Formula; Symmetry; Case; Functional; Remark; Result
Sr2FeTeO6; P-1; -; ML-r²SCAN+U and HSE06; -; optical dielectric constant 3.82
MgIn2SnAs4; I-42m; Fe on In's site; ML-r²SCAN+rVV10 with HSE06 band edges; further charges may be stable; acceptor ionization energy (0/−) 0.66 eV
Si0.67K0.27Al0.06O1.57 glass; -; -; ML-r²SCAN+rVV10; a learned potential made the glass; modulus of elasticity 43.8 GPa
cubic ZnGa2Ag5Au5; F-43m; -; ML-DFT (r2SCAN); -; predicted electronic band gap 0.00 eV
monoclinic Zn2Sn2AsP3; C2; C-on-P substitution, growth conditions giving the lowest defect formation energy; ML-r²SCAN with HSE06 band edges; further charges may be stable; defect formation energy at mid-gap 2.22 eV
TlPb4LaSe6; Aem2; -; ML-r²SCAN+rVV10; -; effective mass of holes 0.286 m_0
P21/m TaSe3 (001)/Pa-3 PdAs2 (100) junction; -; -; ML-r²SCAN+rVV10; this method failed a lab check; interfacial work of separation 0.54 J/m²
Fm-3m Al(100) on I4/mmm Dy2O2Te(103); -; -; ML-r²SCAN+rVV10; this method failed a lab check; interfacial work of separation 1.02 J/m²
Se0.59Ge0.26S0.15 glass; -; -; ML-r²SCAN+D3; a learned potential made the glass; E_form -0.15 eV atom⁻¹
In0.125Al0.0625Ga0.8125As/AlAs on InP(001); -; -; ML-HSE06 with spin–orbit coupling; this method failed a lab check; conduction-band edge of AlAs above that of In0.125Al0.0625Ga0.8125As 0.42 eV
rhombohedral magnesium nitride (Mg3N2); R32; -; ML-DFT (r2SCAN); -; optical dielectric constant 5.29
Zr5Fe2PdS10; P-3m1; S migration by the vacancy mechanism, path: the easiest; ML-r²SCAN+rVV10 on a learned potential's paths; -; migration barrier 1.39 eV
monoclinic Hf4S3F9; C2; -; ML-hybrid DFT (HSE06); -; optical dielectric constant 4.05
hexagonal Zr6RuGa2; P-62m; -; ML-DFT (r2SCAN); -; formation energy per atom -0.46 eV atom⁻¹
monoclinic SrYScS4; P2/m; -; ML-DFT (r2SCAN); -; predicted electronic band gap 1.69 eV
AlAs (110) contacted by FeCo2Si; -; -; ML-r²SCAN with HSE06 band edges; this method failed a lab check; electron barrier height 0.76 eV